Estimated by a model fitted to DFT

With ML-predicted r2SCAN+rVV10, we obtain for cubic LaRh2(100)/orthorhombic TiSi(001) an interfacial work of separation of 3.41 J/m².

Calculations on P42/mnm MgH2(100) on I41/amd ZrSiO4(110) with ML-predicted r2SCAN+rVV10 yield an interfacial work of separation of 2 J/m².